CsRePt2O8 (space group Cmcm) was studied in ML-HSE, where its estimated band gap equals 1.7 eV. Within ML-HSE, V3ZnN (space group P-6) is found to have an estimated band gap of 0.0 eV.